Estimates, from a fitted model

Columns: ML-estimated highest zone-center phonon frequency [cm⁻¹]; ML-estimated Debye temperature Θ_D [K]; ML-estimated thermal conductivity k [W/(m K)]; ML-estimated formation enthalpy per atom [eV per atom]
TaCu2Se3 is 264 199 2.16 -0.59
K2LiTiInCl10 is 394 190 0.69 -1.83
Pr3AlCo is 234 186 0.85 -0.27
Pmn21 TiNiTe4 is 263 194 5.4 -0.49
dibarium germanate is 765 315 2.17 -2.83
Ge0.6C0.4O2 is 1480 383 7.6 -1.71
Ag10Hg3Br16 is 180 107 0.282 -0.51
MnNd3Ga5 is 245 282 5.9 -0.63
Tb3InO is 349 277 18.4 -1.56
Zr2HfPt3C6 is 1036 374 11.3 -0.41
Y3Ga4Co3 is 253 336 4.11 -0.55
Ho2Pt2O7 is 686 398 5.8 -2.24
EuNdS3 (No. 185) is 310 267 1.70 -2.28
Gd6V4Pb2O21 is 869 344 2.06 -3.02
AgBi2Cl5O is 527 160 0.368 -1.03
MnNiSb2O6 is 689 431 4.15 -1.63